amorphous La44Si33Mg17Ta6 oxide | ML-DFT (r2SCAN) (remark: a learned potential made the glass) | estimated bandgap with tail states 4.36 eV